Values estimated by a neural network for known or invented materials (not first-principles results)

B [Pnnm], monovacancy by ML-DD-RSH-CAM (remark: further charges may be stable) -> E(+/0) - E_VBM 1.20 eV
WSrBa2O6 [P-1], barium-on-strontium antisite defect by ML-r2SCAN with HSE06 band edges (remark: further charges may be stable) -> E(+/0) - E_VBM 1.14 eV